Surrogate-model predictions for known or invented materials (not first-principles results).

According to ML-r2SCAN with hybrid band edges, the monolayer WSe2/a-Ca2Sc2O5 interface (remark: a learned potential made the glass; this method failed a lab check) has a ΔEc (Ca2Sc2O5 relative to WSe2) of 2.74 eV.
According to ML-r2SCAN with hybrid band edges, amorphous Mg0.7La0.3O1.15 on 4H-SiC (remark: a learned potential made the glass; this method failed a lab check) has a ΔEc (Mg0.7La0.3O1.15 relative to 4H-SiC) of 0.08 eV.
At the ML-r2SCAN with hybrid band edges level, the monolayer MoTe2/a-MgTiO3 interface (remark: a learned potential made the glass; this method failed a lab check) shows a ΔEc (MgTiO3 relative to MoTe2) of 1.25 eV.
According to ML-r2SCAN with hybrid band edges, the GaAs/a-B0.8Si0.2O1.6 interface (remark: a learned potential made the glass; this method failed a lab check) has a ΔEc (B0.8Si0.2O1.6 relative to GaAs) of 4.23 eV.
At the ML-r2SCAN with hybrid band edges level, the InP/a-Ti0.6Zr0.4O1.45N0.36 interface (remark: a learned potential made the glass; this method failed a lab check) shows a ΔEc (Ti0.6Zr0.4O1.45N0.36 relative to InP) of 1.10 eV.
According to ML-r2SCAN with hybrid band edges, the monolayer WS2/a-Si0.8In0.2O1.9 interface (remark: a learned potential made the glass; this method failed a lab check) has a ΔEc (Si0.8In0.2O1.9 relative to WS2) of 1.01 eV.
According to ML-r2SCAN with hybrid band edges, amorphous Mg0.6Lu0.4O1.03N0.11 on GaAs (remark: a learned potential made the glass; this method failed a lab check) has a ΔEc (Mg0.6Lu0.4O1.03N0.11 relative to GaAs) of 1.52 eV.
At the ML-r2SCAN with hybrid band edges level, amorphous NbTaO5 on GaN (remark: a learned potential made the glass; this method failed a lab check) shows a ΔEc (NbTaO5 relative to GaN) of 0.89 eV.
At the ML-r2SCAN with hybrid band edges level, the monolayer WS2/a-B0.6Hf0.4O1.7 interface (remark: a learned potential made the glass; this method failed a lab check) shows a ΔEc (B0.6Hf0.4O1.7 relative to WS2) of 2.25 eV.
According to ML-r2SCAN with hybrid band edges, the Ga2AsSb/a-Hf0.9Ti0.1O2 interface (remark: a learned potential made the glass; this method failed a lab check) has a ΔEc (Hf0.9Ti0.1O2 relative to Ga2AsSb) of 2.17 eV.
At the ML-r2SCAN with hybrid band edges level, amorphous Nb2Zr2O9 on monolayer MoS2 (remark: a learned potential made the glass; this method failed a lab check) shows a ΔEc (Nb2Zr2O9 relative to MoS2) of 0.89 eV.
According to ML-r2SCAN with hybrid band edges, after melting in r2SCAN, the Si/a-Al0.8Be0.2O1.4 interface (remark: this method failed a lab check) has a ΔEc (Al0.8Be0.2O1.4 relative to Si) of 1.74 eV.
According to ML-r2SCAN with hybrid band edges, the 4H-SiC/a-Si0.8Y0.2O1.9 interface (remark: a learned potential made the glass; this method failed a lab check) has a ΔEc (Si0.8Y0.2O1.9 relative to 4H-SiC) of 2.42 eV.
At the ML-r2SCAN with hybrid band edges level, amorphous Zr1O1.22N0.52 on 4H-SiC (remark: a learned potential made the glass; this method failed a lab check) shows a ΔEc (Zr1O1.22N0.52 relative to 4H-SiC) of -0.37 eV.
According to ML-r2SCAN with hybrid band edges, the GaAs/a-Al0.7Sc0.3O1.29N0.14 interface (remark: a learned potential made the glass; this method failed a lab check) has a ΔEc (Al0.7Sc0.3O1.29N0.14 relative to GaAs) of 2.15 eV.
At the ML-r2SCAN with hybrid band edges, after melting in r2SCAN level, amorphous HfS2 on GaN (remark: this method failed a lab check) shows a ΔEc (HfS2 relative to GaN) of 0.98 eV.
At the ML-r2SCAN with hybrid band edges level, amorphous Y0.8Mg0.2O1.4 on monolayer MoS2 (remark: a learned potential made the glass; this method failed a lab check) shows a ΔEc (Y0.8Mg0.2O1.4 relative to MoS2) of 3.44 eV.
According to ML-r2SCAN with hybrid band edges, the 4H-SiC/a-Nb0.8Ti0.2O1.46N0.63 interface (remark: a learned potential made the glass; this method failed a lab check) has a ΔEc (Nb0.8Ti0.2O1.46N0.63 relative to 4H-SiC) of -0.77 eV.
At the ML-r2SCAN with hybrid band edges level, amorphous Nb0.6La0.4O2.1 on Si (remark: a learned potential made the glass; this method failed a lab check) shows a ΔEc (Nb0.6La0.4O2.1 relative to Si) of 0.80 eV.
According to ML-r2SCAN with hybrid band edges, the monolayer WS2/a-Zr0.9Ga0.1O1.95 interface (remark: a learned potential made the glass; this method failed a lab check) has a ΔEc (Zr0.9Ga0.1O1.95 relative to WS2) of 1.42 eV.
According to ML-r2SCAN with hybrid band edges, the Ge7Sn/a-B0.8Al0.2O1.6 interface (remark: a learned potential made the glass; this method failed a lab check) has a ΔEc (B0.8Al0.2O1.6 relative to Ge7Sn) of 4.82 eV.
At the ML-r2SCAN with hybrid band edges level, amorphous Tb2Ti2O7 on monolayer WSe2 (remark: a learned potential made the glass; this method failed a lab check; 4f levels left out) shows a ΔEc (Tb2Ti2O7 relative to WSe2) of 1.34 eV.
At the ML-r2SCAN with hybrid band edges level, the InP/a-B0.6Ta0.4O1.9 interface (remark: a learned potential made the glass; this method failed a lab check) shows a ΔEc (B0.6Ta0.4O1.9 relative to InP) of 2.34 eV.
At the ML-r2SCAN with hybrid band edges level, amorphous Sr0.8Zr0.2O1.2 on 4H-SiC (remark: a learned potential made the glass; this method failed a lab check) shows a ΔEc (Sr0.8Zr0.2O1.2 relative to 4H-SiC) of -0.40 eV.